Estimates, from a fitted model

# ML-estimated band gap [eV]; ML-estimated Young modulus [gigapascals]; ML-estimated volume per atom [Å³/atom]; ML-estimated ion-clamped dielectric constant; ML-estimated melting point [kelvin]
BaTl₁₂Pb₃I₁₈Cl₂ = 2.4 20.6 39 6.2 692
Cr(AlS₂)₃ = 2.1 109 17.8 6.9 1435
LiCu3HfSe4 = 2.3 49.9 21 6.0 1249
Cd₀.₂Al₂.₄Ag₀.₃₈₄Cu₀.₀₁₆Te₄ = 1.7 42.1 31 7.0 1191
K₂Pb(TeO₃)₂ [R3̄m] = 3.4 40.5 18.9 3.77 974
Li0.2GaAg0.8Se2 = 1.9 48.7 24 6.5 1083
Nd2Te4WO14 = 3.5 79 14.8 4.47 1263
Bi2Pd(SO3)4 = 2.3 40.9 14.9 3.73 799
K0.98Rb0.02NbCl6 = 2.8 17.0 28 3.53 626
TiPb₂O₆ = 2.2 173 12.6 5.9 1500
Cu₃La₆S₁₀I = 2.4 81 23 6.7 1585
Ca₂ZnO₂Cu₂Se₂ = 2.3 99 15.8 6.2 1499
Na₄Cu₃In₉Sb₁₇ = 0.37 43.4 28 16.2 721
K0.18Li2.82AuO3 [P42/mnm] = 2.6 89 11.0 3.87 1117
Ca₆TaTl₃Cu₄O₁₄ = 1.7 103 14.1 5.3 1628
CaB₅.₉Cu₀.₁ = 1.2 202 10.2 7.6 2513